Predictions of a model fitted to DFT for materials that may not exist (not first-principles results):

copper(I) thiocyanate [#160], Si replacing N
functional: ML-r2SCAN with HSE06 band edges
remark: further charges may be stable
trap level Et − Ev (0/+): 0.50 eV